| formula | space group | case | method | lattice thermal conductivity along the c axis [W m⁻¹ K⁻¹] |
|---|---|---|---|---|
| ZnIn2Se2S2 | P1 | at 300 K | ML-r²SCAN+rVV10 | 6.7 |
| ZnCd4Te5 | Pmn21 | at a temperature of 300 K | ML-r²SCAN+rVV10 | 3.27 |
| CuSi6H2S2O27 | Pm | at a temperature of 300 K | ML-r²SCAN+rVV10 | 1.09 |
| HoAgS2 | R-3m | at a temperature of 300 K | ML-DFT-r2SCAN | 1.96 |
| CoBaF5 | Cmce | at a temperature of 300 K | ML-DFT-r2SCAN | 1.43 |
| NaO2 | Pnnm | at 300 K | ML-DFT-r2SCAN | 2.52 |
| AlCdSbSe | R3m | at a temperature of 300 K | ML-r²SCAN+rVV10 | 7.5 |
| ZrVO4 | P2/c | at 300 K | ML-r²SCAN+U | 10.7 |